Output of a DFT surrogate.

ML-r2SCAN+rVV10 predicts that amorphous In55Mg31Sn11Al3 oxide (remark: a learned potential made the glass) has a ΔE_form of -2.10 eV per atom.
ML-r2SCAN+rVV10 gives amorphous Se-Sb-P-As (29 at.% Sb, 14 at.% P and 10 at.% As, balance Se) (remark: a learned potential made the glass) a ΔE_form of -0.07 eV per atom.
ML-r2SCAN+rVV10 gives amorphous Al39Hf35Ta26 oxide (remark: a learned potential made the glass) a ΔE_form of -3.34 eV per atom.
ML-r2SCAN+rVV10 gives amorphous boron lanthanum titanium oxide (La/(B+La+Ti) = 0.27, Ti/(B+La+Ti) = 0.08) (remark: a learned potential made the glass) a ΔE_form of -3.00 eV per atom.
ML-r2SCAN+rVV10 gives amorphous Ga58Ti22Ge20 oxide (remark: a learned potential made the glass) a ΔE_form of -2.24 eV per atom.
ML-r2SCAN+rVV10 predicts that amorphous TiZrHfON (15.4 at.% Ti, 13.1 at.% Zr, 10 at.% Hf, 30.8 at.% O and 30.8 at.% N) (remark: a learned potential made the glass) has a ΔE_form of -2.57 eV per atom.
ML-r2SCAN+rVV10 gives amorphous Ga72Zn28 oxide (remark: a learned potential made the glass) a ΔE_form of -1.90 eV per atom.
ML-r2SCAN+rVV10 gives amorphous tungsten germanium tantalum oxide (Ge/(W+Ge+Ta) = 0.3, Ta/(W+Ge+Ta) = 0.17) (remark: a learned potential made the glass) a ΔE_form of -2.21 eV per atom.
ML-r2SCAN+rVV10 gives amorphous SiZrON (28.6 at.% Si, 6.7 at.% Zr, 53.1 at.% O and 11.7 at.% N) (remark: a learned potential made the glass) a ΔE_form of -2.67 eV per atom.
ML-r2SCAN+rVV10 gives amorphous Co71Bi20Ge9 oxide (remark: a learned potential made the glass) a ΔE_form of -1.59 eV per atom.
ML-r2SCAN+rVV10 predicts that Ni-Ba-Sb-As glass (30 at.% Ba, 10 at.% Sb and 6 at.% As, balance Ni) (remark: a learned potential made the glass) has a ΔE_form of -0.30 eV per atom.
ML-r2SCAN+rVV10 gives amorphous Se-Sb-S (31 at.% Sb and 24 at.% S, balance Se) (remark: a learned potential made the glass) a ΔE_form of -0.11 eV per atom.
ML-r2SCAN+rVV10 predicts that amorphous Si0.694C0.258N0.048:H (38 at.% H, 1.951 g/cc) (remark: a learned potential made the glass) has a ΔE_form of 0.04 eV per atom.
ML-r2SCAN+rVV10 predicts that amorphous Si-Sn-Zr-O (cation ratio Si:Sn:Zr = 70:26:4) (remark: a learned potential made the glass) has a ΔE_form of -2.61 eV per atom.
ML-r2SCAN+rVV10 predicts that amorphous In41Sn32Ga18Al9 oxide (remark: a learned potential made the glass) has a ΔE_form of -1.93 eV per atom.
ML-r2SCAN+rVV10 predicts that amorphous Sb45Ge24Si15S16 (remark: a learned potential made the glass) has a ΔE_form of 0.04 eV per atom.
ML-r2SCAN+rVV10 gives amorphous S-Ge-As-Se (28 at.% Ge, 22 at.% As and 16 at.% Se, balance S) (remark: a learned potential made the glass) a ΔE_form of -0.14 eV per atom.
ML-r2SCAN+rVV10 gives amorphous GeSrZrON (25.5 at.% Ge, 9.7 at.% Sr, 5.3 at.% Zr, 36.3 at.% O and 23.2 at.% N) (remark: a learned potential made the glass) a ΔE_form of -1.70 eV per atom.
ML-r2SCAN+rVV10 gives amorphous Sn66Te29Se5 oxide (remark: a learned potential made the glass) a ΔE_form of -1.55 eV per atom.
ML-r2SCAN+rVV10 predicts that amorphous germanium aluminum zirconium tantalum oxide (Al/(Ge+Al+Zr+Ta) = 0.36, Zr/(Ge+Al+Zr+Ta) = 0.13, Ta/(Ge+Al+Zr+Ta) = 0.08) (remark: a learned potential made the glass) has a ΔE_form of -2.56 eV per atom.
ML-r2SCAN+rVV10 gives amorphous tantalum silicon titanium hafnium oxide (Si/(Ta+Si+Ti+Hf) = 0.2, Ti/(Ta+Si+Ti+Hf) = 0.16, Hf/(Ta+Si+Ti+Hf) = 0.12) (remark: a learned potential made the glass) a ΔE_form of -3.12 eV per atom.
ML-r2SCAN+rVV10 predicts that amorphous NaLaSiON (32.3 at.% Na, 13.6 at.% La, 6.3 at.% Si, 45.4 at.% O and 2.4 at.% N) (remark: a learned potential made the glass) has a ΔE_form of -2.57 eV per atom.
ML-r2SCAN+rVV10 gives amorphous Hf-Te-O (cation ratio Hf:Te = 69:31) (remark: a learned potential made the glass) a ΔE_form of -2.90 eV per atom.
ML-r2SCAN+rVV10 predicts that amorphous lanthanum germanium tantalum aluminum oxide (Ge/(La+Ge+Ta+Al) = 0.25, Ta/(La+Ge+Ta+Al) = 0.24, Al/(La+Ge+Ta+Al) = 0.22) (remark: a learned potential made the glass) has a ΔE_form of -2.98 eV per atom.
ML-r2SCAN+rVV10 gives amorphous Ta92La8 oxide (remark: a learned potential made the glass) a ΔE_form of -3.09 eV per atom.
ML-r2SCAN+rVV10 gives amorphous AlSiLaON (40 at.% Al, 4.3 at.% Si, 3.3 at.% La, 10 at.% O and 42.4 at.% N) (remark: a learned potential made the glass) a ΔE_form of -1.70 eV per atom.
ML-r2SCAN+rVV10 predicts that amorphous titanium germanium calcium oxide (Ge/(Ti+Ge+Ca) = 0.3, Ca/(Ti+Ge+Ca) = 0.24) (remark: a learned potential made the glass) has a ΔE_form of -2.84 eV per atom.
ML-r²SCAN gives amorphous Mo75B19Si6 (remark: a learned potential made the glass) a ΔE_form of 0.06 eV per atom.
ML-r²SCAN predicts that Ti-Co-La-W glass (21 at.% Co, 9 at.% La and 7 at.% W, balance Ti) (remark: a learned potential made the glass) has a ΔE_form of 0.04 eV per atom.
ML-r2SCAN+rVV10 predicts that amorphous Sn63In22Al15 oxide (remark: a learned potential made the glass) has a ΔE_form of -1.94 eV per atom.
ML-r2SCAN+rVV10 predicts that amorphous SiPBaON (24.4 at.% Si, 9.8 at.% P, 3.4 at.% Ba, 33.7 at.% O and 28.7 at.% N) (remark: a learned potential made the glass) has a ΔE_form of -1.93 eV per atom.
ML-r2SCAN+rVV10 predicts that amorphous silicon titanium boron oxide (Ti/(Si+Ti+B) = 0.36, B/(Si+Ti+B) = 0.09) (remark: a learned potential made the glass) has a ΔE_form of -3.02 eV per atom.